# Estimates from a network trained on simulations (not first-principles results)

When the interface between copper(111) and brookite-structured titanium dioxide (001) is calculated with ML-r²SCAN+rVV10 (remark: this method failed a lab check), the work of separation is 1.0 J/m². We ran ML-r²SCAN+rVV10 on the interface between lead(111) and ruthenium dioxide (110) (remark: this method failed a lab check) and found that its work of separation is 1.5 J/m². When the interface between tungsten(110) and magnesium carbonate (10−14) is calculated with ML-r²SCAN+rVV10 (remark: this method failed a lab check), the work of separation is 0.7 J/m². We ran ML-r²SCAN+rVV10 on the interface between lithium(110) and Sc-ended scandium diboride (0001) (remark: this method failed a lab check) and found that its work of separation is 1.6 J/m².